Surrogate-model predictions

formula; symmetry; system; method; remark; result
bixbyite In2O3; Ia-3; B on In's site next to P on O's site; estimated HSE06; -; binding energy (Fermi level at the host's own trapped hole's level) 1.79 eV
alpha-Al2O3; R-3c; nearest-neighbor pair of tin replacing an aluminum atom and substitutional lanthanum on the aluminum sublattice; ML-HSE06; -; binding energy of the +1 complex 0.23 eV
hafnon, HfSiO4; -; S_O with a neighbouring V_O carrying total charge -2; ML-predicted HSE06; -; migration energy 4.56 eV
GeO2; -; substitutional Ga on the O sublattice diffusing with a O vacancy carrying total charge +1, rutile; ML-r2SCAN; -; migration enthalpy 3 eV
hexagonal La2O3; P-3m1; Ga_La-H_i complex; estimated HSE06; shallow levels aren't counted; E_C − ε(-1/-3) 0.75 eV
GaSb; F-43m; Ar_int carrying total charge 0, zinc-blende; estimated HSE06; -; energy barrier for diffusion (excluding formation) 1.02 eV
zinc-blende SiGe; F-43m; S occupying one Si site directly beside substitutional S on the Ge site, an ordered alloy; ML-predicted HSE06; -; binding energy (positive if they attract) (between neutral defects) 1.8 eV
wurtzite GaN; -; Hf occupying one Ga site paired with Hf on the Ga sublattice at nearest-neighbour distance; estimated HSE06; shallow levels aren't counted; transition level above valence band (+2/+1) 2.99 eV